Estimated by a model fitted to DFT

At the ML-predicted HSE06 level, ruthenium diffusing interstitially in CSi in P6₃mc (4H, q=+3) shows a migration barrier of 3.05 eV. According to ML-HSE06, yttrium-vacancy-assisted migration of yttrium-site lanthanum in FOY in R3̄m (rhombohedral, q=-3) has a migration barrier of 3.11 eV.